Formula  Symmetry  Case  Method  Remark  Result
VOs₂Ge  Fm3̄m  (111) surface  ML-RPBE  -  ΔE_H (RPBE) -0.57 eV
amorphous SiO₂/HfO₂ stack with an oxide layer whose cations are 75% lithium and 25% zirconium  -  -  ML-r2SCAN  a learned potential made the glass; this method failed a lab check; the HfO2 is largely crystalline  threshold voltage shift -0.739 V
ThZnB2OF10  I4122  -  ML-r2SCAN+rVV10  -  hole effective mass 9.5 mₑ
Pd(001) on W2B(101) (CuAl2 structure)  -  -  ML-r2SCAN+rVV10  this method failed a lab check  reversible work per unit area to separate the interface into two free surfaces 5.04 J m⁻²
C₈H₁₂F₆N₃P  P1̄  -  ML-r2SCAN  -  K0 13.5 GPa
BaSc10O14  Cmcm  -  ML-r2SCAN  -  K0 155 GPa
lanthanum scandate (100) [Pnma] with a silica (101̄0) [P3₂21] overlayer  -  -  ML-r2SCAN+rVV10  this method failed a lab check  work per unit area to separate the interface into two free surfaces 3.24 J m⁻²
iron (110) on lithium aluminate (100) (γ-LiAlO2 type)  -  -  ML-r2SCAN+rVV10 with HSE06 band edges  -  Schottky barrier Φn 2.34 eV
single-layer tungsten disulfide supported on PdBi₂  -  -  ML-r2SCAN+rVV10  -  ideal work of separation (unrelaxed) 0.34 J m⁻²
GaP₀.₁₂₅As₀.₈₇₅/Al₀.₀₆₂₅Ga₀.₉₃₇₅As₀.₄₃₇₅Sb₀.₅₆₂₅ heterojunction, (001) orientation, at the in-plane lattice constant of InP  -  -  ML-HSE06 + SOC  this method failed a lab check  valence band offset Ev(first layer) − Ev(second layer) -0.26 eV
BeCdTe₂  I4̄2d  (101) surface, from the bulk band edges  ML-HSE06  -  IP 5.74 eV
Pb2SeSO6F8  P213  -  ML-HSE06  -  predicted E_gap 5.35 eV
NaLi15Se8  F-43m  -  ML-r2SCAN  -  K0 34.1 GPa
InAs0.3125P0.6875/Al0.3125Ga0.6875As0.125Sb0.875 on InP(110)  -  -  ML-HSE06 + SOC  this method failed a lab check  valence band offset Ev(first layer) − Ev(second layer) -0.87 eV
lead titanate/KSb₀.₇₅Nb₀.₂₅O₃ heterojunction, (001) orientation, at the in-plane lattice constant of SrTiO₃  -  -  an ML model of a dielectric-dependent hybrid + SOC  this method failed a lab check  valence band offset Ev(first layer) − Ev(second layer) 1.72 eV
a-SiO₂ covered by crystalline NbTiC₂  -  -  ML-r2SCAN  a learned potential made the glass; this method failed a lab check  eWF 4.04 eV
Ni₃Lu₄Si₂PI  P6̄m2  -  ML-r2SCAN  -  enthalpy of formation -1.01 eV per atom
Os₂BiIn₂Ca₂N₂  P6₃/mmc  -  ML-r2SCAN  -  average linear thermal expansion coefficient at 300 K 11.5 ×10⁻⁶ K⁻¹
melt-quenched amorphous Ge₂₇S₂₆Se₄₇  -  -  ML-r2SCAN with HSE06's shift  a learned potential made the glass; this method failed a lab check  predicted Tauc gap 1.91 eV
SnScAuS₃  Cmcm  -  ML-r2SCAN  -  hole effective mass 0.46 mₑ
Ga₂BaO₄  C2  Ga–Ba antisite pair, charge: 0  ML-r2SCAN  -  site-exchange energy for two neighboring atoms 3.95 eV
EuRaF₅  C2/c  -  ML-r2SCAN  -  CBM effective mass 41 mₑ
MoSrO₄  I4₁/a  oxygen-site chlorine  ML-HSE06  further charges may be stable  (+/0) defect level above the top of the valence band 3.42 eV
melt-quenched amorphous Ge₂₄Se₃₇Te₃₉  -  -  ML-r2SCAN with HSE06's shift  a learned potential made the glass; this method failed a lab check  predicted Tauc gap 0.97 eV